Rough figures, taken from calculations and perturbed at random

Q: What does approximate HSE06 give for Sr on Hf's site next to interstitial Cu in monoclinic HfO2?
A: The ε(0/-1) referenced to the valence band edge is 3.04 eV.

Task: estimate the approximate HSE06 result for a complex of S at a site normally held by O and Zr substituting for Si at nearest-neighbour separation in α-quartz SiO2.
Answer: transition level above valence band (0/-1) 7.24 eV

Task: estimate the approximate HSE06 result for a complex of substitutional lanthanum on the hafnium sublattice and tantalum at a hafnium site in HfZrO4 in Pc (an ordered alloy) (remark: some electrons of La_Hf–Ta_Hf(-3) may be the host's own).
Answer: transition level above valence band (-2/-3) 5.71 eV

Q: What does approximate HSE06 give for Cl on the O site paired with Nb substituting for Zr in monoclinic ZrO2?
A: The +4/+2 ionization level above the VBM is 0.29 eV.

Q: What does approximate HSE06 give for a Li atom at an interstitial site beside an As atom occupying a N site in hexagonal GaN?
A: The E(+2/+1) − E_VBM is -0.27 eV.

Q: What does approximate HSE06 give for the N_O substitutional defect adjacent to Mg on the Al sublattice in θ-Al2O3 (remark: Mg_Al–N_O(+3) has rearranged away from the named sites; the host may rearrange around Mg_Al–N_O(+3))?
A: The position of the +3/+2 level above the VBM is 0.31 eV.